Calculated results with some random noise added

[approximate HSE06] polar orthorhombic HfO2 (Pca21), complex of Al in place of one Hf atom and an O vacancy: complex binding energy for total charge +1 = 1.14 eV
[approximate HSE06] rock-salt MgO, Al on Mg's site next to F on O's site: binding energy (positive if they attract) (Fermi level at mid-gap) = -0.43 eV
[approximate r2SCAN] BN (F-43m), In(B) diffusing via V(B) with charge -3, zinc-blende: migration barrier (in all three dimensions) = 3.51 eV
[approximate HSE06] fluorite CaF2, La substituting for Ca next to a vacancy left by a missing Ca atom (remark: the host may rearrange around La_Ca–v_Ca(+2); a lower state of La_Ca–v_Ca(+2) may be missing; the host may rearrange around v_Ca(+1); a lower state of v_Ca(+1) may be missing): binding energy (positive if they attract) (La_Ca(+1) + v_Ca(+1) → La_Ca–v_Ca(+2)) = -0.49 eV
[approximate HSE06] wurtzite ZnO (P63mc), Ga on the Zn sublattice as a nearest neighbour of F at a site normally held by O: binding energy (attraction positive) for F_O(+1) + Ga_Zn(+1) → F_O–Ga_Zn(+2) = -0.49 eV
[approximate HSE06] beta-Ga2O3 (C2/m), Si occupying one Ga site and substitutional Ge on the Ga site on neighbouring sites: binding energy with the Fermi level at the host's own trapped hole's level = -0.34 eV
[approximate HSE06] monoclinic ZrO2, 1NN complex of the Mg-on-Zr substitution with Al substituting for Zr (remark: the host may rearrange around Al_Zr–Mg_Zr(+1); the host may rearrange around Al_Zr–Mg_Zr(0)): position of the +1/0 level above the VBM = 0.23 eV
[approximate HSE06] wurtzite AlN, Hf_Al-Mg_Al complex: complex binding energy, Hf_Al(+1) + Mg_Al(-1) → Hf_Al–Mg_Al(0) = 0.44 eV
[approximate HSE06] wurtzite GaN, complex of a vacancy on the Ga sublattice and one Si atom in place of a host Ga atom at nearest-neighbour separation: binding energy for all-neutral constituents = 2.74 eV
[approximate HSE06] 4H-SiC (P63mc), Al_Si substitutional defect directly beside substitutional N on the C site: binding energy for E_F pinned at mid-gap = 1.25 eV
[approximate r2SCAN] wurtzite BeO, S_O–V_O complex, q = 0 (remark: At the highest saddle the closed shell isn't the lowest electronic state): rate-limiting migration barrier (within the (0 0 1) plane) = 5.42 eV
[approximate HSE06] rhombohedral LaAlO3, vacant La site beside a Hf_Al substitution (remark: the host may rearrange around Hf_Al–v_La(+2); a lower state of Hf_Al–v_La(+2) may be missing; the host may rearrange around Hf_Al–v_La(0)): +2/0 ionization level above the VBM = 0.17 eV